# Estimates from a network trained on simulations for real and hypothetical materials

Interstitial Ag in Zn7Ag7Sb9O31 (space group Cmm2) was studied in ML-HSE06 (remark: further charges may be stable), where its charge-state transition level (+/0) referenced to the VBM equals 1.41 eV.
Aluminum replacing magnesium (Al_Mg) in tetragonal Hg1 Mg2 Se4 Zn1 (space group #121) was studied in ML-HSE06 (remark: further charges may be stable), where its charge-state transition level (+/0) referenced to the VBM equals 2.14 eV.
Iron replacing nitrogen (Fe_N) in orthorhombic In1 Mg2 N4 Sb1 (space group #31) was studied in ML-HSE06 (remark: further charges may be stable), where its charge-state transition level (+/0) referenced to the VBM equals 1.74 eV.
Within ML-HSE06, a native oxygen interstitial (O_i) in trigonal O4 P1 Sb1 (space group #152) (remark: further charges may be stable) is found to have a charge-state transition level (+/0) referenced to the VBM of 1.05 eV.
A vacancy on the tellurium sublattice (V_Te) in monoclinic La1 Na3 Te6 Y2 (space group #12) was studied in ML-HSE06 (remark: further charges may be stable), where its charge-state transition level (+/0) referenced to the VBM equals 1.76 eV.
Within ML-DD-RSH-CAM, antimony replacing molybdenum (Sb_Mo) in hexagonal Mo1 Se4 W1 (space group #187) (remark: further charges may be stable) is found to have a charge-state transition level (+/0) referenced to the VBM of 0.26 eV.
Within ML-r2SCAN with HSE06 band edges, zirconium replacing barium (Zr_Ba) in trigonal Ba1 Ga1 H1 Sn1 (space group #156) (remark: further charges may be stable) is found to have a charge-state transition level (+/0) referenced to the VBM of 0.59 eV.
Within ML-DD-RSH-CAM, a vacancy on the oxygen sublattice (V_O) in tetragonal O8 S1 Se1 Sr2 (space group #85) (remark: further charges may be stable) is found to have a charge-state transition level (+/0) referenced to the VBM of 2.95 eV.
A native oxygen interstitial (O_i) in orthorhombic N6 O1 P4 (space group #58) was studied in ML-r2SCAN with HSE06 band edges (remark: further charges may be stable), where its charge-state transition level (+/0) referenced to the VBM equals 1.38 eV.
Chlorine replacing oxygen (Cl_O) in orthorhombic La2 O3 (space group #62) was studied in ML-HSE06 (remark: further charges may be stable), where its charge-state transition level (+/0) referenced to the VBM equals 4.12 eV.
Within ML-r2SCAN+rVV10 with HSE06 band edges, an interstitial hydrogen atom (H_i) in orthorhombic As3 In4 P1 (space group #25) (remark: further charges may be stable) is found to have a charge-state transition level (+/0) referenced to the VBM of 0.64 eV.
Within ML-HSE06, selenium on the strontium site (Se_Sr) in monoclinic Ag1 Sc1 Se3 Sr1 (space group #11) (remark: further charges may be stable) is found to have a charge-state transition level (+/0) referenced to the VBM of 0.06 eV.
A native tantalum interstitial (Ta_i) in orthorhombic Ba1 Mg1 N3 Ta1 (space group #63) was studied in ML-HSE06 (remark: further charges may be stable), where its charge-state transition level (+/0) referenced to the VBM equals 2.20 eV.
Fluorine replacing sulfur (F_S) in tetragonal Al1 Cu2 In1 S4 (space group #121) was studied in ML-r2SCAN with HSE06 band edges (remark: further charges may be stable), where its charge-state transition level (+/0) referenced to the VBM equals 1.13 eV.
Within ML-HSE06, interstitial Sc in Sc3GaO6 (space group R-3) (remark: further charges may be stable) is found to have a charge-state transition level (+/0) referenced to the VBM of 5.49 eV.
Interstitial H in CaSc2MnO6 (space group R3) was studied in ML-HSE06 (remark: further charges may be stable), where its charge-state transition level (+/0) referenced to the VBM equals 2.98 eV.
A native oxygen interstitial (O_i) in orthorhombic K1 O8 Ta3 (space group #63) was studied in ML-r2SCAN+rVV10 with HSE06 band edges (remark: further charges may be stable), where its charge-state transition level (+/0) referenced to the VBM equals 1.46 eV.
Strontium replacing silver (Sr_Ag) in kesterite Ag2CdSnS4 was studied in ML-r2SCAN with HSE06 band edges (remark: further charges may be stable), where its charge-state transition level (+/0) referenced to the VBM equals 1.40 eV.
Selenium replacing bromine (Se_Br) in hexagonal CsCdBr3 was studied in ML-HSE06 (remark: further charges may be stable), where its charge-state transition level (+/0) referenced to the VBM equals 1.45 eV.
Within ML-HSE06, molybdenum replacing indium (Mo_In) in hexagonal Be3 In2 O18 Si6 (space group #192) (remark: further charges may be stable) is found to have a charge-state transition level (+/0) referenced to the VBM of 2.92 eV.
Within ML-HSE06, a vacancy on the oxygen sublattice (V_O) in monoclinic Mg1 O6 P2 (space group #15) (remark: further charges may be stable) is found to have a charge-state transition level (+/0) referenced to the VBM of 2.09 eV.
Sr on S's site in LaS2 (space group Pnma) was studied in ML-HSE06 (remark: further charges may be stable), where its charge-state transition level (+/0) referenced to the VBM equals 1.05 eV.
Yttrium on the titanium site (Y_Ti) in tetragonal O6 Ti1 Y2 Zn1 (space group #113) was studied in ML-r2SCAN with HSE06 band edges (remark: further charges may be stable), where its charge-state transition level (+/0) referenced to the VBM equals 0.46 eV.
Within ML-r2SCAN with HSE06 band edges, nitrogen replacing strontium (N_Sr) in monoclinic Bi1 O6 Sr2 Ta1 (space group #12) (remark: further charges may be stable) is found to have a charge-state transition level (+/0) referenced to the VBM of 0.68 eV.
A native oxygen interstitial (O_i) in orthorhombic Ga1 O6 Sb1 Sr2 (space group #58) was studied in ML-DD-RSH-CAM (remark: further charges may be stable), where its charge-state transition level (+/0) referenced to the VBM equals 1.75 eV.
Within ML-r2SCAN with HSE06 band edges, F on O's site in BaHf(PO4)2 (space group C2/m) (remark: further charges may be stable) is found to have a charge-state transition level (+/0) referenced to the VBM of 4.64 eV.
Within ML-r2SCAN with HSE06 band edges, carbon replacing oxygen (C_O) in monoclinic Bi2 O7 Si2 (space group #12) (remark: further charges may be stable) is found to have a charge-state transition level (+/0) referenced to the VBM of 1.23 eV.
Within ML-r2SCAN with HSE06 band edges, vanadium replacing gallium in monoclinic Ga7 In1 N8 (space group #8) (remark: further charges may be stable) is found to have a charge-state transition level (+/0) referenced to the VBM of 2.05 eV.
Within ML-HSE06, bromine replacing oxygen (Br_O) in cubic Na3 O3 Sb1 (space group #217) (remark: further charges may be stable) is found to have a charge-state transition level (+/0) referenced to the VBM of 2.07 eV.
Oxygen replacing nitrogen (O_N) in trigonal N2 Zn1 Zr1 (space group #156) was studied in ML-HSE06 (remark: further charges may be stable), where its charge-state transition level (+/0) referenced to the VBM equals 3.04 eV.
Within ML-r2SCAN with HSE06 band edges, Ta on Zr's site in ZrO2 (space group Pca21) (remark: further charges may be stable) is found to have a charge-state transition level (+/0) referenced to the VBM of 4.59 eV.
Interstitial H in BaCa4In2O8 (space group I4/mmm) was studied in ML-r2SCAN with HSE06 band edges (remark: further charges may be stable), where its charge-state transition level (+/0) referenced to the VBM equals 2.81 eV.